Surrogate-model predictions for possibly hypothetical materials.

glassy Se0.42As0.38Te0.2 | ML-r2SCAN (remark: a learned potential made the glass) | static dielectric constant: 15.2
ordered MgSe0.2S0.8 [I4/mmm], S vacancy, at the defect's most favorable μ limit | ML-r²SCAN with HSE06 band edges (remark: further charges may be stable) | formation energy with Fermi level in mid gap: 0.15 eV
FeHg2CuS4 [P-31m] | ML-r2SCAN | bulk modulus: 56 GPa
AcCoNi2 [R-3m], (0001) surface | ML-r2SCAN | work function: 2.16 eV
KSnF3 [C2/m] | ML-r2SCAN (remark: without LO-TO splitting) | top optical phonon: 459 cm-1
Zr5O9 [P-1] | ML-r²SCAN+U, with HSE06's ε∞ | static permittivity: 24.0
Al2Ga4Ca(001) [Cmcm] | ML-r2SCAN | work function: 3.99 eV
Cmcm NiB(010) on Cmc21 Si2N2O(100) | ML-r²SCAN+rVV10 with HSE06 band edges (remark: this method failed a lab check) | electron barrier: 4.16 eV